tetragonal BaPdPtSn2 (P4/nmm) by ML-DFT-r2SCAN => energy of the lowest-lying plasmon 11.6 eV
tetragonal ScMgZr2S (P4/mmm) by ML-DFT-r2SCAN => energy of the lowest-lying plasmon 15.7 eV